Estimated by a model fitted to DFT

estimated HSE06 predicts that one O atom in place of a host C atom in the first coordination shell of a single Ga atom replacing C in diamond has an association energy for Ga_C(-1) + O_C(-1) → Ga_C–O_C(-2) of 2.52 eV.
ML-predicted HSE06 predicts that N(i) carrying total charge +1 in Al2O3 (R-3c) (corundum) has an energy barrier for diffusion (excluding formation) of 2.94 eV.
ML-predicted HSE06 gives the first-neighbour pair formed by a vacancy left by a missing P atom and one O atom in an interstitial position in zinc-blende InP (remark: shallow levels aren't counted) a depth of the +1/-1 level below the CBM of 0.18 eV.
ML-estimated r2SCAN predicts that Te migration by the vacancy mechanism in SiO2 (P3221) (α-quartz, on O's site, paired with a vacancy of O, charge +1) has a diffusion barrier of 4.46 eV.
ML-r2SCAN gives the +1 state of diffusing I interstitials in monoclinic ZrO2 a migration energy of 1.83 eV.
surrogate HSE06 predicts that Mg on Hf's site next to interstitial Li in polar orthorhombic HfO2 (Pca21) has a charge-conserving binding energy for Mg_Hf(-2) + Li_i(+1) → Mg_Hf–Li_i(-1) of 1.04 eV.
ML-predicted HSE06 predicts that Y substituting for Be paired with interstitial Ni in wurtzite BeO has a neutral complex dissociation energy of 1.9 eV.
surrogate HSE06 gives Ga on O's site next to Si on Hf's site in HfSiO4 (I41/amd) a neutral binding energy of 2.65 eV.
ML-HSE06 gives copper in place of one hafnium atom paired with a manganese atom occupying a hafnium site in HfZrO4 (Pc) (an ordered alloy) (remark: shallow levels aren't counted) a -2/-3 thermodynamic level below the CBM of 3.33 eV.
ML-HSE06 gives Sb in interstitial configuration, q = -1 in AlAs (zinc-blende) an energy barrier for diffusion (excluding formation) of 1.07 eV.
ML-predicted HSE06 gives the Mo_Si-S_Si complex in 3C-SiC (remark: shallow levels aren't counted) a ε(+2/+1) above the valence band maximum of 1.53 eV.
ML-HSE06 predicts that K on Ga's site next to Si on In's site in CuAu-I ordered InGaAs2 (an ordered alloy) has a binding energy (positive if they attract) (Fermi level at the conduction band's bottom) of 0.85 eV.